Estimates, from a fitted model

Each compound, then its ML-estimated modulus of compression [GPa]
Si0.2Te0.8, 26
Cl0.4N0.6, 6.8
Hf0.2Mn0.8N (hafnium manganese nitride), 180
V0.95Ti0.05N (vanadium titanium nitride), 280
Be4Sn2O7(OH)2, 120
Na4O3 (sodium oxide) (P2_1/m), 49
PPd, 140
SrSbZnF, 52